Predictions of a model fitted to DFT.

compound	space group	case	theory	total energy change on exchanging the positions of two nearby atoms [eV]
Hf2Te3	No. 115	single Hf ↔ Te site swap, charge: 0	ML-DFT-r2SCAN	4.93
Sc2Ti2GeSi	No. 99	single Ge ↔ Si site swap, charge: 0	ML-DFT-r2SCAN	0.01
Co21Zn2P6	No. 225	single Co ↔ Zn site swap, charge: 0	ML-DFT-r2SCAN	0.20
La3Ir4Zn4	No. 71	single Ir ↔ Zn site swap, charge: 0	ML-DFT-r2SCAN	0.68
Fe2S3	No. 60	single Fe ↔ S site swap, charge: 0	ML-DFT-r2SCAN	4.29
Lu2MoO6	P2/c	Lu and Mo on each other's sites, charge: 0	ML-DFT-r2SCAN	2.56
Ba7Sr2	No. 189	single Ba ↔ Sr site swap, charge: 0	ML-DFT-r2SCAN	-0.09
Na2Co(AsO4)(CO3)	P21/m	C and As on each other's sites, charge: 0	ML-r²SCAN+U	2.27
Pd3In7	No. 229	single In ↔ Pd site swap, charge: 0	ML-DFT-r2SCAN	1.90
YPtAsO6	No. 149	single As ↔ Pt site swap, charge: 0	ML-DFT-r2SCAN	0.94
MnPdGe	P-62m	Mn and Pd on each other's sites, charge: 0	ML-DFT-r2SCAN	0.50
KGeTaO5	Pna21	K and Ta on each other's sites, charge: 0	ML-DFT-r2SCAN	5.10
Sc3NiInS7	No. 173	single In ↔ Ni site swap, charge: 0	ML-DFT-r2SCAN	1.12
MgTa2BiSbO9	P-1	Bi and Mg on each other's sites, charge: 0	ML-DFT-r2SCAN	1.19
PtSiO4	No. 88	single Si ↔ Pt site swap, charge: 0	ML-DFT-r2SCAN	4.13
BeSiAs2	No. 122	single Si ↔ As site swap, charge: 0	ML-DFT-r2SCAN	1.29